Estimates for ideal, clean interfaces

Mg$_2$Ge(111) on top of Ga$_4$GeO$_8$(20$\bar{1}$) | ML-estimated r²SCAN+rVV10 | interfacial work of separation 1 J m⁻²
La$_2$BiO$_2$(101) on top of ThCu$_2$P$_2$(10$\bar{1}$1) | ML-estimated r²SCAN+rVV10 (remark: this method failed a lab check: work of separation) | interfacial work of separation 1.6 J m⁻²
Co(0001)/TiAl-terminated Ti$_3$AlC(001) stack | ML-estimated r²SCAN+rVV10 (remark: this method has passed no lab check, and failed one on pairs that react) | interfacial work of separation 3.7 J m⁻²
Pa(110) on top of NbAs$_2$(001) | ML-estimated r²SCAN+rVV10 | interfacial work of separation 4.2 J m⁻²
NiAl(110)/ZrN(001) stack | ML-estimated r²SCAN+rVV10 (remark: this method has passed no lab check, and failed one on pairs that react) | interfacial work of separation 2.4 J m⁻²
Ni$_3$N(0001) on top of KErTe$_2$(0001) | ML-estimated r²SCAN+rVV10 (remark: this method failed a lab check: work of separation) | interfacial work of separation 0.6 J m⁻²
Cmc21 MoP2(021) on P42/mmc PtS(110) | ML-estimated r²SCAN+rVV10 (remark: this method failed a lab check: work of separation) | interfacial work of separation 1.9 J m⁻²
PtCoO$_2$(01$\bar{1}$2) on top of hexagonal MoS$_2$(0001) | ML-estimated r²SCAN+rVV10 (remark: this method failed a lab check: work of separation) | interfacial work of separation 0.7 J m⁻²
TaS$_2$(0001) on top of Na(110) | ML-estimated r²SCAN+rVV10 | interfacial work of separation 1.8 J m⁻²
NbRu(110) on top of CuAl$_2$(110) | ML-estimated r²SCAN+rVV10 | interfacial work of separation 3.8 J m⁻²
Nb$_5$N$_6$(0001) on top of VH$_2$(111) | ML-estimated r²SCAN+rVV10 | interfacial work of separation 2.2 J m⁻²
CoGe(100) on top of hexagonal MoS$_2$(0001) | ML-estimated r²SCAN+rVV10 (remark: this method failed a lab check: work of separation) | interfacial work of separation 0.7 J m⁻²